crystal & symmetry & functional & electronic band gap at the r2SCAN level without SOC [eV] \\
\hline
C10H17W3O5S & No. 4 & ML-r2SCAN & 2.1 \\
Ag2ZnSiTeSe3 & No. 2 & ML-r2SCAN & 1.0 \\
K3AuSe2 & No. 167 & ML-r2SCAN & 2.6 \\
CrSi17N24 & No. 6 & ML-r2SCAN & 1.2 \\